Machine-learning estimates, not calculations

trirutile MgTa₂O₆(100) deposited on orthorhombic Na₂PtO₂(010) by estimated r2SCAN+rVV10 -> work of separation 0.85 J m⁻²